Q: What does ML-PBEsol + SOC give for HfGa (P4/nmm, #129)?
A: The electron-phonon resistivity at 300 K is 24.9 micro-ohm cm.

Q: What does ML-r2SCAN meta-GGA give for a dilute Mg impurity in Mo?
A: The E_sol relative to the pure solute element is 0.80 eV.

Task: estimate the ML model of a learned potential result for amorphous Al42Si30La28 oxide.
Answer: dens. 3.83 g/cm3

Q: What does ML-r²SCAN with HSE06 band edges give for the Nb₃Ga/germanium(001) metal-semiconductor junction (remark: this method failed a lab check)?
A: The barrier height ΦBn is 0.49 eV.

Task: estimate the ML-r2SCAN meta-GGA result for La₂InGaSi₂Au₄ (P-4m2, #115).
Answer: free-carrier plasma frequency 4.69 eV

Q: What does an ML model of a learned potential give for amorphous As₄₁Se₂₁S₃₈?
A: The dens. is 3.46 g/cm3.

Q: What does ML-HSE06 + SOC give for the interface of Ge₀.₁₈₇₅Si₀.₈₁₂₅ with Ge₀.₀₆₂₅Si₀.₉₃₇₅ (substrate: Si₀.₆₈₇₅Ge₀.₃₁₂₅(001)) (remark: this method failed a lab check)?
A: The CBO (second layer − the first layer) is -0.11 eV.

Task: estimate the ML-r²SCAN with hybrid band edges result for a-Hf₀.₆Sn₀.₄O₂ deposited on gallium nitride (remark: a learned potential made the glass; this method failed a lab check).
Answer: CBO (insulator − the semiconductor) 0.31 eV

Task: estimate the ML-r²SCAN with HSE06's shift result for amorphous 88.9SiO₂-11.1Bi₂O₃ (mol%) (remark: a learned potential made the glass; this method failed a lab check).
Answer: estimated optical band gap (Tauc) 4.90 eV

Task: estimate the ML-r2SCAN meta-GGA result for Sc4P2Te (I-42d).
Answer: formation enthalpy -1.35 eV/atom

Task: estimate the ML-r2SCAN meta-GGA result for the (10-11) Mg₄RhPt₂ surface (R-3m, #166).
Answer: specific surface energy 1.28 J/m^2

Q: What does ML-HSE06 hybrid DFT give for the (023) MgGe₂O₅ surface (Cmcm, #63) (from the bulk band edges)?
A: The ionisation energy is 8.45 eV.

Q: What does ML-r²SCANh give for HgZn₄Sn₅As₁₀ (I-4, #82)?
A: The static εr is 16.7.

Q: What does ML-r2SCAN meta-GGA give for a film of Mo₃Be on a-Al₂O₃ (remark: a learned potential made the glass)?
A: The unrelaxed Wad is 2.33 J/m^2.

Task: estimate the ML-r²SCAN+U result for CuMn₂AlO₆ (C2/c, #15).
Answer: incompressibility 114 GPa

Q: What does ML-r2SCAN meta-GGA give for GeAlCrS4 (P4122)?
A: The formation enthalpy is -0.86 eV/atom.